{"formula": "amorphous Te0.53Ta0.22Si0.17Al0.08O2.07", "xc": "ML-r²SCAN", "remark": "a learned potential made the glass", "εs": 15.1}
{"formula": "Na2Fe3O6", "sg": "C2/m", "xc": "ML-r²SCAN+U", "G [GPa]": 55}
{"formula": "Ge/SiGe (93.75% Ge) heterojunction on In0.277Al0.723As(110)", "xc": "ML-HSE06 + SOC", "remark": "this method failed a lab check", "VBM of Ge relative to Si0.0625Ge0.9375 [eV]": 0.03}
{"formula": "In0.125Al0.875As0.5Sb0.5/AlAsSb (6.25% Sb) heterojunction on InP(001)", "xc": "ML-HSE06 + SOC", "remark": "this method failed a lab check", "CBM of AlAs0.9375Sb0.0625 relative to In0.125Al0.875As0.5Sb0.5 [eV]": -0.33}